Values estimated by a neural network for real and hypothetical materials:

Compound & Functional & Remark & Electron barrier height [eV] \\
\hline
hexagonal WS$_2$ (0001) with an orthorhombic PdSi (101) overlayer & ML-r2SCAN+rVV10 with HSE06 band edges & this method failed a lab check & 0.62 \\